# Approximate values from a learned model for materials that may not exist (not first-principles results)

When the orthorhombic BaTiO3(100)/PrAlO3(11-20) interface is calculated with ML-r2SCAN+rVV10 (remark: this method failed a lab check), the ideal work of separation (W_sep) is 1.73 J/m2.
We ran ML-r2SCAN+rVV10 on the NaCl(100)/Pd3B(010) interface, coincidence cell 4 (remark: this method failed a lab check) and found that its ideal work of separation (W_sep) is 0.74 J/m2.
We ran ML-r2SCAN+rVV10 on the V2AlC(0001)/NiSb2(110) interface (remark: this method failed a lab check) and found that its ideal work of separation (W_sep) is 3.24 J/m2.
We ran ML-r2SCAN+rVV10 on the Ag(100)/InN(10-10) interface (remark: this method failed a lab check) and found that its ideal work of separation (W_sep) is 1.65 J/m2.
When P6/mmm YSi2(11-20) on P63mc AlN(10-10) is calculated with ML-r2SCAN+rVV10 (remark: this method failed a lab check), the ideal work of separation (W_sep) is 1.61 J/m2.
We ran ML-r2SCAN+rVV10 on Pm-3m TiIr3(100) on P2/c ScNbO4(11-1) (remark: this method failed a lab check) and found that its ideal work of separation (W_sep) is 2.12 J/m2.
We ran ML-r2SCAN+rVV10 on the AgBr(100)/Gd2BiO2(001) interface (remark: this method failed a lab check) and found that its ideal work of separation (W_sep) is 2.17 J/m2.
We ran ML-r2SCAN+rVV10 on the Ag(111)/NbGa3(101) interface (remark: this method failed a lab check) and found that its ideal work of separation (W_sep) is 2.30 J/m2.
When the MgO2H2(0001)/SrCN2(01-12) interface is calculated with ML-r2SCAN+rVV10 (remark: this method failed a lab check), the ideal work of separation (W_sep) is 0.58 J/m2.
When the ScS(100)/Ge2Sb2Te5(0001) interface is calculated with ML-r2SCAN+rVV10 (remark: this method failed a lab check), the ideal work of separation (W_sep) is 0.61 J/m2.
When the CdGeAs2(110)/NiSi(001) interface, coincidence cell 2 is calculated with ML-r2SCAN+rVV10 (remark: this method failed a lab check), the ideal work of separation (W_sep) is 1.63 J/m2.
When the Ni3Si(110)/ZnSnP2(110) interface is calculated with ML-r2SCAN+rVV10 (remark: this method failed a lab check), the ideal work of separation (W_sep) is 3.30 J/m2.
When the CdZnTe2(001) [zincblende (100)]/Si(110) interface is calculated with ML-r2SCAN+rVV10 (remark: this method failed a lab check), the ideal work of separation (W_sep) is 1.10 J/m2.
When the Ag2SeO4(001)/YGe3(010) interface, coincidence cell 2 is calculated with ML-r2SCAN+rVV10 (remark: this method failed a lab check), the ideal work of separation (W_sep) is 3.60 J/m2.
When Fm-3m Ni(110) on Fm-3m NdS(100) is calculated with ML-r2SCAN+rVV10 (remark: this method failed a lab check), the ideal work of separation (W_sep) is 2.44 J/m2.
We ran ML-r2SCAN+rVV10 on the Ta3AlC2(0001)/CuInS2(101) interface (remark: this method failed a lab check) and found that its ideal work of separation (W_sep) is 3.04 J/m2.
We ran ML-r2SCAN+rVV10 on I-42d SiO2(100) on Fd-3m MgAl2O4(110) (remark: this method failed a lab check) and found that its ideal work of separation (W_sep) is 3.23 J/m2.
We ran ML-r2SCAN+rVV10 on the WS2(0001)/tetragonal ZrO2(001) interface (remark: this method failed a lab check) and found that its ideal work of separation (W_sep) is 0.32 J/m2.
We ran ML-r2SCAN+rVV10 on Pm-3m ScPd3(100) on R-3m NaRhO2(10-14) (remark: this method failed a lab check) and found that its ideal work of separation (W_sep) is 2.30 J/m2.
We ran ML-r2SCAN+rVV10 on the Sb2Te3(0001)/LaSeF(10-12) interface (remark: this method failed a lab check) and found that its ideal work of separation (W_sep) is 0.38 J/m2.
We ran ML-r2SCAN+rVV10 on Im-3m Ta(110) on P42/mnm SnO2(110) (remark: this method failed a lab check) and found that its ideal work of separation (W_sep) is 3.49 J/m2.
When the fcc Co(111)/Zn(0001) interface is calculated with ML-r2SCAN+rVV10 (remark: this method failed a lab check), the ideal work of separation (W_sep) is 2.74 J/m2.
We ran ML-r2SCAN+rVV10 on the CaS(100)/RuAl2(001) interface, coincidence cell 2 (remark: this method failed a lab check) and found that its ideal work of separation (W_sep) is 0.87 J/m2.
When the Mg3P2O8(011)/SiGe(110) interface is calculated with ML-r2SCAN+rVV10 (remark: this method failed a lab check), the ideal work of separation (W_sep) is 0.55 J/m2.
We ran ML-r2SCAN+rVV10 on Pnnm CuSe2(010) on Pm-3m CsAu(110) (remark: this method failed a lab check) and found that its ideal work of separation (W_sep) is 0.60 J/m2.
When the Bi2Se3(0001)/HfTe3(001) interface is calculated with ML-r2SCAN+rVV10 (remark: this method failed a lab check), the ideal work of separation (W_sep) is 0.26 J/m2.
When the PtS2(0001)/MgO(100) interface, coincidence cell 2 is calculated with ML-r2SCAN+rVV10 (remark: this method failed a lab check), the ideal work of separation (W_sep) is 0.41 J/m2.
We ran ML-r2SCAN+rVV10 on the Ta2Ni(101)/NiS(11-20) interface (remark: this method failed a lab check) and found that its ideal work of separation (W_sep) is 4.13 J/m2.
We ran ML-r2SCAN+rVV10 on the LuNbO4(010)/MgO(100) interface, coincidence cell 2 (remark: this method failed a lab check) and found that its ideal work of separation (W_sep) is 0.89 J/m2.
We ran ML-r2SCAN+rVV10 on the SrO(100)/cubic CdS(110) interface (remark: this method failed a lab check) and found that its ideal work of separation (W_sep) is 0.58 J/m2.
We ran ML-r2SCAN+rVV10 on the SrGeO3(11-1)/ZrS2(0001) interface (remark: this method failed a lab check) and found that its ideal work of separation (W_sep) is 0.44 J/m2.
When Pnma LaBO3(101) on C2/m Al2Ge2O7(010) is calculated with ML-r2SCAN+rVV10 (remark: this method failed a lab check), the ideal work of separation (W_sep) is 1.45 J/m2.